Approximate values: calculated results with some random noise added.

Using approximate hybrid DFT (HSE06), we find that the three-dimensional migration energy for La migration by the interstitial mechanism in SrTiO3 (I4/mcm, tetragonal, charge +3) (remark: In r2SCAN a form with the displaced host atom further from the guest, or the host further rearranged, lies up to 0.8 eV below the lowest compact form) is 1.59 eV.
Applied to migration of the nickel interstitial in cuprite copper(I) oxide (net charge 0) (remark: At the highest saddle the closed shell isn't the lowest electronic state), approximate DFT (r2SCAN) gives the three-dimensional migration energy as about 0.66 eV.
Q: What is the approximate hybrid DFT (HSE06) migration barrier height along [1 -1 0] for N migration by the interstitial mechanism in HfZrO4 (Pc, ordered ferroelectric, charge +3)? A: about 1.94 eV.
Our approximate DFT (r2SCAN) estimate of the Em in the (0 0 1) plane for migration of the molybdenum interstitial in rhombohedral yttrium oxyfluoride (doubly positive) (remark: In r2SCAN the search met a form with two or more host atoms on other elements' sites, 3.9 eV under the path's top; The program warned of excitonic_instability at the lowest form or on the highest hop, so an electronic state may not be the lowest) is 5.6 eV.
The approximate hybrid DFT (HSE06) result for the Em in the (0 0 1) plane of migration of the silver interstitial in hexagonal boron nitride (singly positive) is about 0.01 eV.
What does approximate DFT (r2SCAN) give for the three-dimensional migration energy of migration of the argon interstitial in garnet Y3Al5O12 (net charge 0) (remark: In r2SCAN a form with the displaced host atom further from the guest, or the host further rearranged, lies up to 0.5 eV below the lowest compact form)? about 1.09 eV.
The short answer is that the approximate DFT (r2SCAN) migration barrier height along [0 1 0] for N migration by the vacancy mechanism in HfO2 (P21/c, monoclinic, on O's site, paired with a vacancy of O, charge -1) is about 3.3 eV.
Within approximate hybrid DFT (HSE06), the migration barrier height along [0 0 1] for migration of the tin interstitial in zircon-type ZrSiO4 (net charge 0) comes to about 0.91 eV.
Q: What is the approximate DFT (r2SCAN) three-dimensional migration energy for migration of the carbon interstitial in orthorhombic disilicon dinitride oxide (net charge 0) (remark: At the highest saddle the closed shell isn't the lowest electronic state)? A: 3.95 eV.
The three-dimensional migration energy obtained with approximate hybrid DFT (HSE06) for Zn migration by the interstitial mechanism in AlAs (F-43m, zinc-blende, charge 0) is 1.4 eV.
For Hf migration by the vacancy mechanism in TiO2 (I41/amd, anatase, on Ti's site, paired with a vacancy of Ti, charge -4) (remark: The r2SCAN search in 216 sites also met a path whose top is at only about 2.3 eV), we find the approximate hybrid DFT (HSE06) Em in the (1 0 -1) plane to be about 2.84 eV.
Approximate hybrid DFT (HSE06) Em in the (0 0 1) plane for migration of the platinum interstitial in zinc(II) oxide (ZnO) (net charge 0): about 1.20 eV.
Density functional theory with approximate DFT (r2SCAN) puts the migration barrier height along [0 0 1] for migration of the boron interstitial in β-silicon nitride (singly positive) at 0.65 eV.
Approximate DFT (r2SCAN) | diffusion of tantalum-site gold via tantalum vacancies in rock-salt tantalum monocarbide | three-dimensional migration energy | 4.1 eV
For migration of the manganese interstitial in germanium (Ge) (doubly positive, unpaired electrons: 5), the approximate DFT (r2SCAN) three-dimensional migration energy is 0.42 eV.
